Properties predicted by machine learning for materials that may not exist.

With ML-r2SCAN+rVV10 with HSE06 band edges, we obtain for cubic PtP2(100) covered by body-centered tetragonal In(110) (remark: this method failed a lab check) an electron Schottky barrier of 1.04 eV.
With ML-r2SCAN+rVV10 with HSE06 band edges, we obtain for hexagonal WSe2(0001) covered by tetragonal HfH2(112) (remark: this method failed a lab check) an electron Schottky barrier of 0.35 eV.